Estimates, from a fitted model

ML-estimated atomic volume Ω [Å³ per atom]:
Cr<sub>2</sub>Hg<sub>3</sub>Tl<sub>4</sub>As<sub>8</sub>S<sub>20</sub>: 24.0
Au<sub>2</sub>Be<sub>2</sub>CaNaO<sub>6</sub>F: 12.31
InC<sub>4</sub>H<sub>14</sub>N: 9.90
HoRh<sub>4</sub>Si<sub>4</sub>: 14.95
SbH9Ga3SCl4: 17.97
Bi<sub>0.76</sub>P<sub>0.24</sub>: 30.7
CaC<sub>2</sub>As<sub>2</sub>O<sub>2</sub>: 16.61
LiCd2Te2HO7: 14.00
GaTaN<sub>2</sub>: 11.63
CdBaAs<sub>2</sub>S<sub>7</sub>: 25.0
MnGe2S6: 22.4
Rh<sub>2</sub>InCe<sub>2</sub>: 22.3
NdInPt<sub>2</sub>: 20.9
Ag<sub>0.15</sub>Na<sub>0.85</sub>HSO<sub>4</sub>: 11.97
C6H5O3CsSF4: 12.66
Na<sub>3</sub>Se<sub>3</sub>P<sub>4</sub>H<sub>2</sub>O<sub>17</sub>: 12.44
Ho<sub>4</sub>P<sub>3</sub>: 23.1
AuIOBr8: 31.5
V<sub>3</sub>Na<sub>5</sub>B<sub>2</sub>Se<sub>13</sub>: 24.8
Bi<sub>2</sub>LaBrO<sub>4</sub>: 18.18
Rb<sub>2</sub>H<sub>4</sub>Si<sub>3</sub>Al<sub>2</sub>O<sub>12</sub>: 12.63
Ge2H6S (Pbcn): 14.82
K<sub>2</sub>TeC<sub>2</sub>: 26.9
Ba2FeAsS5 (Pnma): 26.0
Sc<sub>2</sub>Y<sub>2</sub>KS<sub>2</sub>O<sub>5</sub> (P4/mmm, #123): 16.30
Ba<sub>5</sub>Ta<sub>2</sub>Se<sub>9</sub>Cl<sub>2</sub>: 30.4
Ag<sub>2</sub>LiAs<sub>3</sub>H<sub>2</sub>O<sub>10</sub>: 12.23
Bi<sub>2</sub>Sr<sub>2</sub>Eu: 38.3
Bi<sub>6</sub>V<sub>8</sub>Sr<sub>3</sub>O<sub>32</sub>: 14.19
Ir<sub>2</sub>KBa<sub>3</sub>O<sub>9</sub>: 15.38
Gd<sub>0.86</sub>Y<sub>0.14</sub>AlO<sub>3</sub>: 10.53
VHo<sub>3</sub>B<sub>7</sub>: 11.46